Machine-learning estimates for real and hypothetical materials (not first-principles results):

ML-r²SCAN predicts that Re9Pr4Ce2Si5Ge10 (P4/mnc, #128) has an elastic stiffness C33 of 263 GPa.

ML-r²SCAN gives Pd2Sn3AgZn2Ca8 (P-3m1, #164) an absorptive part ε2 of the complex permittivity for 633 nm light of 13.6.

ML-r²SCAN gives AuPt2FeInNb8 (Imma, #74) an Im ε_inter at ħω = 1 eV of 55.4.

ML-r²SCAN gives HfCaGe2O7 (C2, #5) an e⁻ polaron binding energy of 145 meV.